Predictions of a model fitted to DFT for known or invented materials (not calculations).

ML-r2SCAN with hybrid band edges gives amorphous Al0.5Ti0.5O1.5N0.17 on 1L-WSe2 (remark: a learned potential made the glass; this method failed a lab check) an electron barrier of 0.12 eV. ML-r2SCAN with hybrid band edges predicts that amorphous In0.7Hf0.3O1.65 on monolayer WSe2 (remark: a learned potential made the glass; this method failed a lab check) has an electron barrier of -0.77 eV. ML-r2SCAN with hybrid band edges predicts that amorphous Hf0.9Ti0.1O2 on 1L-WS2 (remark: a learned potential made the glass; this method failed a lab check) has an electron barrier of 1.52 eV. ML-r2SCAN with hybrid band edges gives amorphous Si0.8Ho0.2O1.9 on 4H-SiC (remark: a learned potential made the glass; this method failed a lab check; 4f levels left out) an electron barrier of 2.35 eV. ML-r2SCAN with hybrid band edges predicts that amorphous Si0.9Pb0.1O1.9 on 1L-MoS2 (remark: a learned potential made the glass; this method failed a lab check) has an electron barrier of 2.56 eV. ML-r2SCAN with hybrid band edges predicts that amorphous YO1.09N0.27 on 4H-SiC (remark: a learned potential made the glass; this method failed a lab check) has an electron barrier of -0.28 eV. ML-r2SCAN with hybrid band edges predicts that amorphous NbO1.52N0.65 on GaN (remark: a learned potential made the glass; this method failed a lab check) has an electron barrier of 0.18 eV. ML-r2SCAN with hybrid band edges gives amorphous Ba0.8Dy0.2O1.1 on 4H-SiC (remark: a learned potential made the glass; this method failed a lab check; 4f levels left out) an electron barrier of -0.47 eV. ML-r2SCAN with hybrid band edges gives amorphous Si0.7Sn0.3O2 on InAlAs2 (remark: a learned potential made the glass; this method failed a lab check) an electron barrier of 0.98 eV. ML-r2SCAN with hybrid band edges predicts that amorphous Si0.6Be0.4Se1.6 on GaN (remark: a learned potential made the glass; this method failed a lab check) has an electron barrier of 1.91 eV. ML-r2SCAN with hybrid band edges predicts that amorphous Si0.6Ti0.4O2 on GaN (remark: a learned potential made the glass; this method failed a lab check) has an electron barrier of 1.83 eV. ML-r2SCAN with hybrid band edges predicts that amorphous Zr0.9P0.1O2.05 on 3C-SiC (remark: a learned potential made the glass; this method failed a lab check) has an electron barrier of 2.04 eV. ML-r2SCAN with hybrid band edges gives amorphous Si0.7Ge0.3O2 on InP (remark: a learned potential made the glass; this method failed a lab check) an electron barrier of 3.35 eV. ML-r2SCAN with hybrid band edges gives amorphous Y0.7Ti0.3O1.65 on GaSb (remark: a learned potential made the glass; this method failed a lab check) an electron barrier of 1.87 eV. ML-r2SCAN with hybrid band edges gives amorphous Dy0.9Hf0.1O0.94N0.4 on 4H-SiC (remark: a learned potential made the glass; this method failed a lab check; 4f levels left out) an electron barrier of -0.30 eV. ML-r2SCAN with hybrid band edges gives amorphous Hf0.9Al0.1O1.19P0.51 on Ga2AsP (remark: a learned potential made the glass; this method failed a lab check) an electron barrier of 0.95 eV. ML-r2SCAN with hybrid band edges predicts that amorphous Y0.8Ga0.2S1.5 on SiGe (remark: a learned potential made the glass; this method failed a lab check) has an electron barrier of 1.40 eV. ML-r2SCAN with hybrid band edges gives amorphous Ga0.8Zr0.2O0.97P0.42 on 4H-SiC (remark: a learned potential made the glass; this method failed a lab check) an electron barrier of -0.16 eV. ML-r2SCAN with hybrid band edges predicts that amorphous Sc0.7Nb0.3O1.8 on 1L-MoS2 (remark: a learned potential made the glass; this method failed a lab check) has an electron barrier of 1.67 eV. ML-r2SCAN with hybrid band edges predicts that amorphous Zr0.7P0.3O1.31N0.56 on GaN (remark: a learned potential made the glass; this method failed a lab check) has an electron barrier of 1.37 eV. ML-r2SCAN with hybrid band edges predicts that amorphous Nd0.6Al0.4O1.5 on GaN (remark: a learned potential made the glass; this method failed a lab check; 4f levels left out) has an electron barrier of 1.82 eV. ML-r2SCAN with hybrid band edges gives amorphous La0.6Al0.4O1.5 on 4H-SiC (remark: a learned potential made the glass; this method failed a lab check) an electron barrier of 0.71 eV. ML-r2SCAN with hybrid band edges predicts that amorphous Al0.6Sc0.4O1.5 on SiGe (remark: a learned potential made the glass; this method failed a lab check) has an electron barrier of 2.23 eV.